Rough figures, taken from calculations and perturbed at random

{"formula": "bixbyite Y2O3", "case": "Al on Y's site", "xc": "approximate HSE06", "charge transition level (+1/0) below the conduction band minimum [eV]": 4.53}